ML-r²SCAN gives the (101) Zr2Ge surface [I4/mmm, No. 139] a surface energy γ of 1.90 J m-2.
ML-r2SCAN+rVV10 gives a stack of two Fe(OH)2 monolayers (remark: this method failed a lab check) a reversible work of separation per unit interface area of 0.590 J m-2.
ML-HSE06 predicts that the (100) surface of C17H14AgClN2O5 [P21/m] (from the bulk band edges) has a VBM depth below vacuum of 5.66 eV.
ML-r2SCAN+rVV10 gives CoC2PO4NH6 [P-1, No. 2] an E_f of -0.91 eV atom⁻¹.
ML-r²SCAN predicts that LaZr2Ga7O12 [R-3m] (remark: without LO-TO splitting) has a top zone-centre optical mode of 768 cm⁻¹.
ML-DD-RSH-CAM predicts that an O vacancy defect in CdCl2·H2O [C2/m, No. 12] (remark: further charges may be stable) has a charge-state transition level (1+/0) referenced to the VBM of 3.17 eV.
ML-r2SCAN+rVV10 gives B9H9Cl3 [P-1, No. 2] an electron effective mass of 2.08 mₑ.
ML-r²SCAN gives the (30-2) surface of MnIrPt6 [C2/m] a vacuum work function of 5.39 eV.